Surrogate-model predictions

According to ML-predicted r2SCAN+rVV10, MgSe2 (110) [Pa-3] covered by ThN (100) [Fm-3m] (remark: this method failed a lab check: work of separation) has a work of separation of 2.44 J/m².